Y on the Se site in Hf2 O5 Se2 Y2 (I4/mmm) (under the most favorable growth conditions for the defect) was studied in ML-r²SCAN with HSE06 band edges (remark: further charges may be stable), where its formation energy with Fermi level in mid gap equals 3.75 eV. Interstitial Zn in Be2Ge2SbAs3 (C2) was studied in an ML model of the study of a defect (r²SCAN, against HSE06's band edges) (remark: further charges may be stable), where its defect's formation energy in mid-gap, under the growth that favours it equals 2.89 eV. Within ML-r²SCAN+rVV10 with HSE06 band edges, interstitial Te in BiIn3Te6 (P21/m) (in the growth that favours it most) (remark: further charges may be stable) is found to have a formation energy with Fermi level in mid gap of 1.13 eV. Within ML-r²SCAN with HSE06 band edges, a Zr substitutional on Sc in yttrium orthoscandate (YScO3) (P6_3cm) (under the most favorable growth conditions for the defect) (remark: further charges may be stable) is found to have a formation energy with Fermi level in mid gap of -1.40 eV. Interstitial H in LiBeP (P4/nmm) (in the growth that favours it most) was studied in ML-r²SCAN with HSE06 band edges (remark: further charges may be stable), where its formation energy with Fermi level in mid gap equals 2.10 eV. A Mg substitutional on Sc in scandium indium selenide ScIn3Se6 (R3) (under the most favorable growth conditions for the defect) was studied in ML-r²SCAN with HSE06 band edges (remark: further charges may be stable), where its formation energy with Fermi level in mid gap equals 0.41 eV. Within ML-r²SCAN with HSE06 band edges, a Cl substitutional on O in aluminum orthotantalate (AlTaO4) (C2/m) (under the most favorable growth conditions for the defect) (remark: further charges may be stable) is found to have a formation energy with Fermi level in mid gap of 0.69 eV. Within ML-r²SCAN with HSE06 band edges, N on the Mg site in Ca1 Li1 Lu1 Mg3 N16 Si9 (Cc) (under the most favorable growth conditions for the defect) (remark: further charges may be stable) is found to have a formation energy with Fermi level in mid gap of 6.02 eV. Within ML-r²SCAN with HSE06 band edges, a S self-interstitial in calcium bismuth sulfide CaBi2S4 (Pnma) (under the most favorable growth conditions for the defect) (remark: further charges may be stable) is found to have a formation energy with Fermi level in mid gap of 1.01 eV. Within ML-r²SCAN with HSE06 band edges, a S substitutional on N in magnesium germanium nitride (MgGeN2) (Pna2_1) (under the most favorable growth conditions for the defect) (remark: further charges may be stable) is found to have a formation energy with Fermi level in mid gap of 2.21 eV. Interstitial H in CdZnS2 (I-42d) (in the growth that favours it most) was studied in ML-r²SCAN+rVV10 with HSE06 band edges (remark: further charges may be stable), where its formation energy with Fermi level in mid gap equals 1.53 eV. A Ti substitutional on Ta in lanthanum tantalum oxide La3TaO7 (Cmcm) was studied in an ML model of the study of a defect (r²SCAN, against HSE06's band edges) (remark: further charges may be stable), where its defect's formation energy in mid-gap, under the growth that favours it equals -0.37 eV. La on the Sb site in Ba2 La1 O6 Sb1 (Pc) (under the most favorable growth conditions for the defect) was studied in ML-r²SCAN with HSE06 band edges (remark: further charges may be stable), where its formation energy with Fermi level in mid gap equals 0.82 eV. Within ML-r²SCAN with HSE06 band edges, a F substitutional on S in Na9 P2 S10 Tl1 (P3_2) (under the most favorable growth conditions for the defect) (remark: further charges may be stable) is found to have a formation energy with Fermi level in mid gap of 1.26 eV. Within ML-r²SCAN with HSE06 band edges, a missing Zr atom in copper zirconium oxide Cu2ZrO3 (P-1) (under the most favorable growth conditions for the defect) (remark: further charges may be stable) is found to have a formation energy with Fermi level in mid gap of 0.70 eV. Within ML-r²SCAN with HSE06 band edges, an O substitutional on P in calcium phosphide CaP10 (I4/m) (under the most favorable growth conditions for the defect) (remark: further charges may be stable) is found to have a formation energy with Fermi level in mid gap of 2.16 eV. Within ML-r²SCAN with HSE06 band edges, an interstitial H atom in As2 Mn1 O4 (P4_2/mbc) (under the most favorable growth conditions for the defect) (remark: further charges may be stable) is found to have a formation energy with Fermi level in mid gap of 1.45 eV. Within ML-r²SCAN with HSE06 band edges, a P self-interstitial in Ga8 P7 Sb1 (F-43m) (under the most favorable growth conditions for the defect) (remark: further charges may be stable) is found to have a formation energy with Fermi level in mid gap of 3.62 eV. Within ML-r²SCAN with HSE06 band edges, a C substitutional on N in Al17 N3 O21 (P1) (under the most favorable growth conditions for the defect) (remark: further charges may be stable) is found to have a formation energy with Fermi level in mid gap of 2.27 eV. A N substitutional on S in Mg4 S1 Te3 (Pmn2_1) (under the most favorable growth conditions for the defect) was studied in ML-r²SCAN+rVV10 with HSE06 band edges (remark: further charges may be stable), where its formation energy with Fermi level in mid gap equals 0.84 eV. A Nb substitutional on Zr in hafnium zirconium oxide Hf7ZrO16 (P-1) (under the most favorable growth conditions for the defect) was studied in ML-r²SCAN with HSE06 band edges (remark: further charges may be stable), where its formation energy with Fermi level in mid gap equals 0.03 eV. Within an ML model of the study of a defect (r²SCAN, against HSE06's band edges), a Cu self-interstitial in Cu2 O4 Si1 (I-42m) (remark: further charges may be stable) is found to have a defect's formation energy in mid-gap, under the growth that favours it of 1.68 eV. Within ML-r²SCAN with HSE06 band edges, a missing S atom in magnesium mercury zinc sulfide Mg2HgZnS4 (I-42m) (under the most favorable growth conditions for the defect) (remark: further charges may be stable) is found to have a formation energy with Fermi level in mid gap of 2.22 eV. Interstitial H in CaZrO3 (Pnma) was studied in an ML model of the study of a defect (r²SCAN, against HSE06's band edges) (remark: further charges may be stable), where its defect's formation energy in mid-gap, under the growth that favours it equals 0.75 eV. Within ML-r²SCAN with HSE06 band edges, a Si substitutional on Al in Al2 Ga2 O9 P2 (Pbam) (under the most favorable growth conditions for the defect) (remark: further charges may be stable) is found to have a formation energy with Fermi level in mid gap of 1.10 eV. Within an ML model of the study of a defect (r²SCAN+rVV10, against HSE06's band edges), an interstitial H atom in strontium palladium arsenide Sr3PdAs2 (Pnma) (remark: further charges may be stable) is found to have a defect's formation energy in mid-gap, under the growth that favours it of 0.54 eV. Cd on Al's site in NaCd2AlS4 (I-42m) (in the growth that favours it most) was studied in ML-r²SCAN with HSE06 band edges (remark: further charges may be stable), where its formation energy with Fermi level in mid gap equals 0.74 eV. Within ML-r²SCAN with HSE06 band edges, a Cu substitutional on Cd in silver cadmium aluminum sulfide AgCd2AlS4 (I-42m) (under the most favorable growth conditions for the defect) (remark: further charges may be stable) is found to have a formation energy with Fermi level in mid gap of 0.37 eV. An interstitial Si atom in Al3 As1 S3 (Pmm2) was studied in an ML model of the study of a defect (r²SCAN+rVV10, against HSE06's band edges) (remark: further charges may be stable), where its defect's formation energy in mid-gap, under the growth that favours it equals 2.50 eV. Within ML-r²SCAN with HSE06 band edges, a missing O atom in C13H13N3O4 (Pc) (under the most favorable growth conditions for the defect) (remark: further charges may be stable) is found to have a formation energy with Fermi level in mid gap of 0.36 eV. An interstitial C atom in Ge1 Mg2 N4 Si1 (Pmn2_1) was studied in an ML model of the study of a defect (r²SCAN, against HSE06's band edges) (remark: further charges may be stable), where its defect's formation energy in mid-gap, under the growth that favours it equals 5.05 eV. Within ML-r²SCAN with HSE06 band edges, a Dy substitutional on Ca in Ca1 Ga2 Hf1 O6 (R-3) (under the most favorable growth conditions for the defect) (remark: further charges may be stable) is found to have a formation energy with Fermi level in mid gap of -0.54 eV.